Estimated by a model fitted to DFT

compound & space group & case & method & remark & result \\
\hline
rutile SnO2 & P42/mnm & Si on Sn's site next to Ti on Sn's site & estimated hybrid DFT (HSE06) & shallow levels aren't counted & (0/+1) defect level below the bottom of the conduction band 2.11 eV \\
wurtzite aluminum nitride & - & P$_\text{Al}$–Co$_\text{i}$ pair & ML-predicted hybrid DFT (HSE06) & shallow levels aren't counted & (+3/+4) defect level below the bottom of the conduction band 4.77 eV \\
A-lanthanum oxide & - & Ag$_\text{La}$–Al$_\text{La}$ pair & ML-estimated hybrid DFT (HSE06) & shallow levels aren't counted & (0/+1) defect level below the bottom of the conduction band 4.53 eV \\
carbon & Fd$\bar{3}$m & nitrogen in an interstitial position paired with vanadium in an interstitial position & surrogate hybrid DFT (HSE06) & shallow levels aren't counted & (-1/0) defect level below the bottom of the conduction band 0.21 eV \\